Machine-learning estimates, not calculations

ML-estimated HSE06 hybrid DFT run on C [Fd-3m], S on C's site next to interstitial Ni (remark: shallow levels aren't counted) finished: (2+/1+) charge transition level above the VBM = 1.15 eV
ML-predicted HSE06 hybrid DFT run on m-ZrO2, pair made of an iron interstitial defect and a niobium dopant on a zirconium site finished: binding energy Eb (isolated defects minus complex) for Fermi energy at the conduction band edge = 0.13 eV
ML-HSE06 hybrid DFT run on α-Al2O3 [R-3c], Cl on O's site next to Re on Al's site (remark: shallow levels aren't counted) finished: (5+/4+) charge transition level above the VBM = 0.38 eV
ML-r2SCAN meta-GGA run on zinc-blende GaSb [F-43m], titanium hopping between interstitial positions, +2 charge state finished: migration barrier = 1.22 eV
estimated HSE06 hybrid DFT run on monoclinic HfO2 [P21/c], W on Hf's site next to interstitial Cr (remark: shallow levels aren't counted) finished: (6+/5+) charge transition level above the VBM = 0.73 eV
ML-HSE06 hybrid DFT run on hexagonal La2O3 [P-3m1], yttrium hopping between interstitial positions, +1 charge state finished: migration barrier = 1.15 eV
ML-estimated HSE06 hybrid DFT run on zinc-blende ZnSe [F-43m], pair made of interstitial zinc and a sulfur dopant on a selenium site finished: binding energy Eb (isolated defects minus complex) for Fermi energy at mid-gap = 0.11 eV
ML-r2SCAN meta-GGA run on rhombohedral YOF [R-3m], arsenic hopping between interstitial positions, +1 charge state finished: migration barrier = 1.46 eV
ML-estimated HSE06 hybrid DFT run on 4H-SiC, pair made of a selenium dopant on a carbon site and a beryllium dopant on a silicon site finished: binding energy Eb (isolated defects minus complex) for Be_Si[2-] + Se_C[2+] -> (Be_Si-Se_C)[0] = 3.33 eV
estimated HSE06 hybrid DFT run on wurtzite AlN, pair made of a carbon interstitial defect and an iron dopant on an aluminum site finished: binding energy Eb (isolated defects minus complex) for Fermi energy at mid-gap = 1.06 eV
estimated HSE06 hybrid DFT run on wurtzite ZnO, pair made of a beryllium interstitial defect and a chlorine dopant on an oxygen site (remark: shallow levels aren't counted) finished: (3+/1+) charge transition level above the VBM = 2.32 eV
surrogate HSE06 hybrid DFT run on zinc-blende ZnTe [F-43m], vacancy-mediated bromine diffusion on the tellurium sublattice, +1 charge state finished: migration barrier = 1.97 eV
ML-predicted HSE06 hybrid DFT run on zinc-blende GaAs [F-43m], pair made of a scandium dopant on a gallium site and a copper dopant on a gallium site (remark: shallow levels aren't counted) finished: (0/1-) charge transition level above the VBM = 0.18 eV
surrogate HSE06 hybrid DFT run on ZB InP, pair made of an iron interstitial defect and an arsenic dopant on an indium site finished: binding energy Eb (isolated defects minus complex) for As_In[0] + Fe_i[0] -> (As_In-Fe_i)[0] = 0.58 eV
estimated HSE06 hybrid DFT run on hexagonal GeO2, pair made of an oxygen vacancy and a lutetium dopant on a germanium site finished: binding energy Eb (isolated defects minus complex) for Lu_Ge[1-] + V_O[2+] -> (Lu_Ge-V_O)[1+] = 2.59 eV
ML-HSE06 hybrid DFT run on zinc-blende CdTe [F-43m], pair made of a tellurium vacancy and a zirconium dopant on a cadmium site finished: binding energy Eb (isolated defects minus complex) for neutral pair from neutral constituents = 0.56 eV
ML-predicted HSE06 hybrid DFT run on Si-I, pair made of a cobalt interstitial defect and a substitutional carbon impurity finished: binding energy Eb (isolated defects minus complex) for Fermi energy at the valence band edge = -0.11 eV
ML-HSE06 hybrid DFT run on α-quartz SiO2 [P3221], Be on Si's site next to Ga on Si's site (remark: shallow levels aren't counted) finished: (0/1-) charge transition level above the VBM = 1.97 eV
ML-predicted HSE06 hybrid DFT run on InGaZnO4 [P2/m], Ti on Ga's site next to a vacancy of O, an ordered alloy (remark: shallow levels aren't counted) finished: (3+/1+) charge transition level above the VBM = 2.3 eV
ML-predicted HSE06 hybrid DFT run on MgO [Fm-3m], pair made of a manganese interstitial defect and a phosphorus dopant on a magnesium site finished: binding energy Eb (isolated defects minus complex) for P_Mg[3+] + Mn_i[3+] -> (P_Mg-Mn_i)[6+] = -2.12 eV
ML-estimated HSE06 hybrid DFT run on ordered zinc-blende Si0.5Ge0.5 [F-43m], vanadium hopping between interstitial positions, neutral finished: migration barrier = 1.46 eV
ML-predicted HSE06 hybrid DFT run on beta-Si3N4, pair made of a zinc dopant on a silicon site and a hafnium dopant on a silicon site finished: binding energy Eb (isolated defects minus complex) for Hf_Si[0] + Zn_Si[1-] -> (Hf_Si-Zn_Si)[1-] = 0.24 eV
ML-predicted HSE06 hybrid DFT run on CuAu-I ordered In0.5Ga0.5As [P-4m2], pair made of a phosphorus dopant on a gallium site and an aluminum dopant on an indium site, an ordered alloy finished: binding energy Eb (isolated defects minus complex) for Al_In[0] + P_Ga[2+] -> (Al_In-P_Ga)[2+] = -0.04 eV
surrogate HSE06 hybrid DFT run on 2H-MoS2 [P63/mmc], Ge on Mo's site next to Ta on Mo's site (remark: shallow levels aren't counted) finished: (1-/2-) charge transition level above the VBM = 0.68 eV